Within ML-r2SCAN+rVV10, Zr5Zn2Cd3As10O40 [P-1] is found to have a mean electron mass of 0.50 electron masses.